Surrogate-model predictions

Formula & Case & Method & Remark & Result \\
\hline
monoclinic ZrO2 & H_i defect directly beside the Mn-on-Zr substitution & ML-HSE06 & shallow levels aren't counted & thermodynamic charge transition level (+1/0) from the valence band 1.58 eV \\
hexagonal GaN & Al at a Ga site paired with a C interstitial & ML-estimated HSE06 & shallow levels aren't counted & +2/+1 charge-state transition energy above the VBM 1.17 eV \\